At the ML-r2SCAN with HSE06 band edges level, ZrCo2 on 6H-SiC(0001) (remark: this method failed a lab check) shows an electron barrier of 1.1 eV.
At the ML-r2SCAN with HSE06 band edges level, the YRh–AlGaN₂ (0001̄) interface (remark: this method failed a lab check) shows an electron barrier of 1.9 eV.
According to ML-r2SCAN with HSE06 band edges, the Zr₃Ga₂–InGaAs₂ (001) interface (remark: this method failed a lab check) has an electron barrier of -0.1 eV.
According to ML-r2SCAN with HSE06 band edges, the TaRu–CdSe (101̄0) interface (remark: this method failed a lab check) has an electron barrier of -0.2 eV.
At the ML-r2SCAN with HSE06 band edges level, the V₃Sb–Si (001) interface, with Pd segregated at the interface (remark: this method failed a lab check) shows an electron barrier of 0.6 eV.
At the ML-r2SCAN with HSE06 band edges level, Pd3P on c-BN(001) (remark: this method failed a lab check) shows an electron barrier of 3.4 eV.
At the ML-r2SCAN with HSE06 band edges level, the RhTe–AlGaN₂ (101̄0) interface (remark: this method failed a lab check) shows an electron barrier of 2.2 eV.
According to ML-r2SCAN with HSE06 band edges, the Zr₃Au–AlGaAs₂ (001) interface (remark: this method failed a lab check) has an electron barrier of 0.7 eV.
According to ML-r2SCAN with HSE06 band edges, the RuSb–CdSe (0001) interface (remark: this method failed a lab check) has an electron barrier of -0.1 eV.
According to ML-r2SCAN with HSE06 band edges, the ZrMo₂–diamond (111) interface (remark: this method failed a lab check) has an electron barrier of 4.1 eV.
At the ML-r2SCAN with HSE06 band edges level, the VPt–Ge (110) interface (remark: this method failed a lab check) shows an electron barrier of 0.6 eV.
According to ML-r2SCAN with HSE06 band edges, the MgAu–4H-SiC (0001) interface (remark: this method failed a lab check) has an electron barrier of 1.4 eV.